Machine-learning estimates, not calculations

Calculations on a nearest-neighbor pair of a C_i interstitial and Ge replacing a C atom in 4H-SiC with surrogate HSE06 yield a fixed-charge binding energy (q = 0) of 0.38 eV.

With ML-predicted r2SCAN, we obtain for Se_O–V_O pair in charge state +2 in La2O3 (hexagonal) an activation energy for migration of 1.73 eV.

Calculations on the nearest-neighbour pair of a vacant C site and Pt at a site normally held by C in diamond (C) with surrogate HSE06 (remark: shallow levels aren't counted) yield a transition level below conduction band (-1/-2) of 1.18 eV.

Calculations on Co interstitial in charge state +2 in GeO2 (P42/mnm) (rutile) with ML-predicted r2SCAN yield a migration barrier of 0.51 eV.

With ML-predicted HSE06, we obtain for the Mg-on-Hf substitution and one Na atom in place of a host Hf atom side by side in monoclinic HfO2 (P21/c) a fixed-charge binding energy (q = -1) of 1.17 eV.

With estimated HSE06, we obtain for a Be atom at an interstitial site next to interstitial Ni in bixbyite In2O3 a binding energy for all-neutral constituents of 0.25 eV.

Calculations on C on O's site next to O on Zr's site in monoclinic ZrO2 with surrogate HSE06 yield an energy gain upon C_O(+6) + O_Zr(0) → C_O–O_Zr(+6) of 2.51 eV.

With surrogate HSE06, we obtain for the Hf_Zn-Li_i pair in zinc-blende ZnSe (F-43m) a binding energy (positive if they attract) (Hf_Zn(0) + Li_i(+1) → Hf_Zn–Li_i(+1)) of 0.21 eV.